Nb4Al4Si4C11 (P3m1); ML-r2SCAN; free-carrier plasma frequency 2.80 eV
LaNi2SbAs (P4/nmm); ML-r2SCAN; free-carrier plasma frequency 3.56 eV